Surrogate-model predictions

Q: What does ML-predicted r2SCAN+rVV10 give for hexagonal VB2 (10-11)/cubic InP (111)B (remark: this method failed a lab check: work of separation)?
A: The work of separation is 1.89 J/m².

Q: What does ML-predicted r2SCAN+rVV10 give for cubic Fe (110)/pyrite-type CuS2 (110)?
A: The work of separation is 2.91 J/m².